Machine-learning estimates, not calculations

Task: estimate the ML-estimated r2SCAN+rVV10 result for Pm-3m PrMg(100) on P4/mmm MnIr(112).
Answer: ideal work of separation 3.42 J/m2

Q: What does ML-estimated r2SCAN+rVV10 give for R3m MoS2(0001) on R-3m TlBiS2(0001)?
A: The ideal work of separation is 0.25 J/m2.

Task: estimate the ML-estimated r2SCAN+rVV10 result for a film of rhombohedral Al2O3 (01-12) on Na2PtO2 (011).
Answer: ideal work of separation 0.67 J/m2

Task: estimate the ML-estimated r2SCAN+rVV10 result for a film of NdCd (111) on HoTl (110).
Answer: ideal work of separation 1.95 J/m2

Task: estimate the ML-estimated r2SCAN+rVV10 result for Fm-3m HoS(100) on I4122 CdAs2(100) (remark: this method failed a lab check: work of separation).
Answer: ideal work of separation 1.05 J/m2

Task: estimate the ML-estimated r2SCAN+rVV10 result for a film of Nd (0001) on Ta2C (01-11).
Answer: ideal work of separation 2.74 J/m2

Task: estimate the ML-estimated r2SCAN+rVV10 result for a film of Ti2AlN (0001) on V3B2 (100).
Answer: ideal work of separation 5.39 J/m2

Q: What does ML-estimated r2SCAN+rVV10 give for Ru (0001) deposited on BaO-terminated cubic perovskite-structured BaTiO3 (001) (remark: this method failed a lab check: a work of adhesion's change between two substrates)?
A: The ideal work of separation is 0.87 J/m2.

Task: estimate the ML-estimated r2SCAN+rVV10 result for TiN (001) deposited on ruthenium diboride-structured OsB2 (210) (remark: this method has passed no lab check, and failed one on pairs that react).
Answer: ideal work of separation 1.72 J/m2

Q: What does ML-estimated r2SCAN+rVV10 give for a film of NiAl (110) on Pb3O4 (100) (remark: this method failed a lab check: work of separation)?
A: The ideal work of separation is 2.45 J/m2.

Q: What does ML-estimated r2SCAN+rVV10 give for Im-3m Cr(110) on F-43m AlSb(110) (remark: this method failed a lab check: work of separation)?
A: The ideal work of separation is 2.22 J/m2.

Task: estimate the ML-estimated r2SCAN+rVV10 result for a film of CoSi2 (110) on cubic CdSe (110) (remark: this method failed a lab check: work of separation).
Answer: ideal work of separation 1.02 J/m2

Task: estimate the ML-estimated r2SCAN+rVV10 result for Pm-3m CoAl(110) on I4/mmm La2BiO2(101).
Answer: ideal work of separation 1.8 J/m2

Q: What does ML-estimated r2SCAN+rVV10 give for P63/mmc Cd(10-10) on Pm-3m SrZrO3(110) (remark: this method failed a lab check: work of separation)?
A: The ideal work of separation is 0.62 J/m2.

Task: estimate the ML-estimated r2SCAN+rVV10 result for a film of Pt6Si5 (001) on PdCoO2 (01-12).
Answer: ideal work of separation 2.81 J/m2

Q: What does ML-estimated r2SCAN+rVV10 give for a film of NiAl (110) on MnIr (110)?
A: The ideal work of separation is 4.15 J/m2.

Task: estimate the ML-estimated r2SCAN+rVV10 result for a film of CrSBr (001) on Ba2ZnSb2 (010).
Answer: ideal work of separation 0.41 J/m2

Q: What does ML-estimated r2SCAN+rVV10 give for AgMg (110) deposited on β-YF3-structured YF3 (010) (remark: this method failed a lab check: a work of adhesion's change between two substrates)?
A: The ideal work of separation is 0.37 J/m2.

Task: estimate the ML-estimated r2SCAN+rVV10 result for a film of Th3N4 (0001) on PbTi3O7 (001).
Answer: ideal work of separation 2.33 J/m2

Q: What does ML-estimated r2SCAN+rVV10 give for a film of CaI2 (0001) on MgF2 (110)?
A: The ideal work of separation is 0.19 J/m2.

Task: estimate the ML-estimated r2SCAN+rVV10 result for a film of CoSn (0001) on ZrMo2 (111).
Answer: ideal work of separation 5.02 J/m2

Task: estimate the ML-estimated r2SCAN+rVV10 result for a film of Ni3C (10-14) on Nb4AlC3 (0001).
Answer: ideal work of separation 4.69 J/m2

Task: estimate the ML-estimated r2SCAN+rVV10 result for a film of LaZn5 (0001) on GaSe (0001) (P63/mmc) (remark: this method failed a lab check: work of separation).
Answer: ideal work of separation 0.52 J/m2

Q: What does ML-estimated r2SCAN+rVV10 give for a film of Ru2Si (100) on NdPt2 (110)?
A: The ideal work of separation is 3.94 J/m2.

Task: estimate the ML-estimated r2SCAN+rVV10 result for Pm-3m HoMg(100) on P42/n Zr3Si(100).
Answer: ideal work of separation 2.72 J/m2

Q: What does ML-estimated r2SCAN+rVV10 give for a film of BaO2 (001) on ZnO (11-20)?
A: The ideal work of separation is 1.38 J/m2.

Q: What does ML-estimated r2SCAN+rVV10 give for a film of TiGa3 (001) on Er2O2Se (01-11) (remark: this method failed a lab check: work of separation)?
A: The ideal work of separation is 1.33 J/m2.

Q: What does ML-estimated r2SCAN+rVV10 give for a film of Cr (110) on Bi3Se4 (0001)?
A: The ideal work of separation is 2.43 J/m2.

Q: What does ML-estimated r2SCAN+rVV10 give for Pm-3m KMgF3(100) on Aem2 Bi2TeO5(100)?
A: The ideal work of separation is 0.73 J/m2.

Q: What does ML-estimated r2SCAN+rVV10 give for a film of Ti2N (110) on LaCuO3 (10-14)?
A: The ideal work of separation is 6.23 J/m2.

Q: What does ML-estimated r2SCAN+rVV10 give for a film of hexagonal NbN (10-11) on GeSe (100) (remark: this method failed a lab check: work of separation)?
A: The ideal work of separation is 2.36 J/m2.

Task: estimate the ML-estimated r2SCAN+rVV10 result for I4/mcm Ta2B(101) on P6/mmm LaZn5(0001).
Answer: ideal work of separation 3.56 J/m2